Surrogate-model predictions

Crystal, Space group, Case, Functional, Remark, Result
InP, F-43m, "migration of the vanadium interstitial, zinc-blende, q=+2", ML-hybrid DFT (HSE06), -, migration barrier 1.43 eV
LiTaO3, R3c, "Mn migration by the interstitial mechanism, rhombohedral, charge +1", surrogate hybrid DFT (HSE06), -, migration barrier 1.33 eV
4H-SiC, -, vacancy–P complex (Va_{Si}–P_{C}), ML-hybrid DFT (HSE06), shallow levels aren't counted, ε(0/-) − Ev 1.74 eV
alpha-CaF2, -, vacancy–C complex (Va_{Ca}–C_{Ca}), surrogate hybrid DFT (HSE06), -, association energy (energy released on pairing) for C_{Ca}[2+] + Va_{Ca}[-] ⇌ (C_{Ca}-Va_{Ca})[+] 1.78 eV
LaAlO3, R-3c, "N migration by the interstitial mechanism, rhombohedral, charge -1", ML-DFT (r2SCAN), -, migration barrier 1.39 eV
wurtzite AlN, P63mc, Mn on Al's site next to Sc on Al's site, ML-predicted hybrid DFT (HSE06), -, association energy (energy released on pairing) for Mn_{Al}[+] + Sc_{Al}[0] ⇌ (Mn_{Al}-Sc_{Al})[+] 0.1 eV
wurtzite GaN, P6_3mc, Cl–Li complex (Cl_{i}–Li_{Ga}), ML-predicted hybrid DFT (HSE06), shallow levels aren't counted, ε(0/-) − Ev 0.92 eV
InGaZnO4, P2/m, "Zr on Zn's site next to interstitial H, an ordered alloy", ML-hybrid DFT (HSE06), -, association energy (energy released on pairing) for Zr_{Zn}[2+] + H_{i}[+] + 2 e⁻ ⇌ (Zr_{Zn}-H_{i})[+] -0.34 eV
SnO2, P4_2/mnm, "migration of the Br interstitial, rutile, q=-1", ML-predicted hybrid DFT (HSE06), -, migration barrier 0.35 eV
wurtzite ZnO, P63mc, vacancy of O next to interstitial Mn, ML-predicted hybrid DFT (HSE06), -, association energy (energy released on pairing) for Va_{O}[2+] + Mn_{i}[2+] ⇌ (Va_{O}-Mn_{i})[4+] -1.23 eV
diamond cubic Si, Fd-3m, "interstitial O next to interstitial vanadium (V, which isn't a vacancy)", ML-predicted hybrid DFT (HSE06), -, association energy (energy released on pairing) for O_{i}[0] + vanadium_{i}[0] ⇌ (O_{i}-vanadium_{i})[0] 0.66 eV
MgO, Fm-3m, Ga on Mg's site next to interstitial Ni, ML-hybrid DFT (HSE06), -, association energy (energy released on pairing) for Ga_{Mg}[+] + Ni_{i}[2+] ⇌ (Ga_{Mg}-Ni_{i})[3+] -0.76 eV
rutile GeO2, -, N–Na complex (N_{i}–Na_{Ge}), estimated hybrid DFT (HSE06), shallow levels aren't counted, ε(2+/+) − Ev 0.53 eV
monoclinic Ga2O3, -, O–Li complex (O_{i}–Li_{i}), ML-predicted hybrid DFT (HSE06), shallow levels aren't counted, ε(2+/+) − Ev 0.97 eV
alpha-Al2O3, R-3c, Ga on Al's site next to interstitial Ni, surrogate hybrid DFT (HSE06), -, association energy (energy released on pairing) for Ga_{Al}[0] + Ni_{i}[0] ⇌ (Ga_{Al}-Ni_{i})[0] 0.32 eV
HfO2, Pca2_1, "diffusion of the Fe_{Hf}-Va_{Hf} complex, polar orthorhombic, q=-3", estimated DFT (r2SCAN), -, migration barrier 2.75 eV
diamond-cubic Ge, -, Zn–Sn complex (Zn_{Ge}–Sn_{Ge}), ML-hybrid DFT (HSE06), -, association energy (energy released on pairing) for Sn_{Ge}[0] + Zn_{Ge}[2-] ⇌ (Sn_{Ge}-Zn_{Ge})[2-] -0.08 eV
bixbyite In2O3, Ia-3, "Sr on In's site next to interstitial vanadium (V, which isn't a vacancy)", surrogate hybrid DFT (HSE06), -, association energy (energy released on pairing) for neutral pair from neutral constituents 2.83 eV
beta-Si3N4, P6_3/m, La–Hf complex (La_{Si}–Hf_{Si}), estimated hybrid DFT (HSE06), shallow levels aren't counted, Ec − ε(+/0) 5.12 eV
hexagonal La2O3, -, Mn–Cr complex (Mn_{i}–Cr_{i}), surrogate hybrid DFT (HSE06), -, association energy (energy released on pairing) for Cr_{i}[4+] + Mn_{i}[4+] ⇌ (Cr_{i}-Mn_{i})[8+] -1.97 eV
zinc-blende GaP, F-43m, "interstitial Na next to interstitial vanadium (V, which isn't a vacancy)", estimated hybrid DFT (HSE06), -, association energy (energy released on pairing) for Na_{i}[+] + vanadium_{i}[+] ⇌ (Na_{i}-vanadium_{i})[2+] -0.1 eV
hafnon (HfSiO4), -, Cl–As complex (Cl_{i}–As_{Hf}), estimated hybrid DFT (HSE06), -, association energy (energy released on pairing) for As_{Hf}[+] + Cl_{i}[0] ⇌ (As_{Hf}-Cl_{i})[+] 1.03 eV
monoclinic ZrO2, P2_1/c, Cr–Sr complex (Cr_{i}–Sr_{Zr}), ML-estimated hybrid DFT (HSE06), shallow levels aren't counted, ε(0/-) − Ev 3.18 eV
cubic Y2O3, Ia-3, Ca on Y's site next to Mg on Y's site, estimated hybrid DFT (HSE06), -, association energy (energy released on pairing) for Ca_{Y}[-] + Mg_{Y}[+] ⇌ (Ca_{Y}-Mg_{Y})[0] 0.79 eV
Sc2O3, Ia-3, "migration of the Re interstitial, bixbyite, q=+1", ML-estimated hybrid DFT (HSE06), -, migration barrier 2.4 eV
molybdenite (MoS2), P6_3/mmc, Nb–F complex (Nb_{Mo}–F_{S}), ML-hybrid DFT (HSE06), -, association energy (energy released on pairing) for F_{S}[0] + Nb_{Mo}[-] ⇌ (F_{S}-Nb_{Mo})[-] 0.27 eV
AlAs, F-43m, "migration of the Co interstitial, zinc-blende, q=+1", estimated hybrid DFT (HSE06), -, migration barrier 0.65 eV
2H-WS2, P6_3/mmc, Se–C complex (Se_{S}–C_{S}), ML-predicted hybrid DFT (HSE06), shallow levels aren't counted, ε(0/-) − Ev 0.57 eV
zinc-blende GaSb, F-43m, Zr on Ga's site next to interstitial C, ML-estimated hybrid DFT (HSE06), -, association energy (energy released on pairing) for Zr_{Ga}[+] + C_{i}[2-] ⇌ (Zr_{Ga}-C_{i})[-] 1 eV
ordered Si0.5Ge0.5, F-43m, "migration of the Cd interstitial, ordered zinc-blende, q=+1", estimated hybrid DFT (HSE06), -, migration barrier 0.76 eV
C, Fd-3m, "diffusion of the O_{C}-Va_{C} complex, diamond-cubic, q=-1", surrogate DFT (r2SCAN), -, migration barrier 6.03 eV
ZB GaAs, -, N–Hf complex (N_{i}–Hf_{Ga}), ML-estimated hybrid DFT (HSE06), -, association energy (energy released on pairing) for Fermi level in the middle of the gap 0.9 eV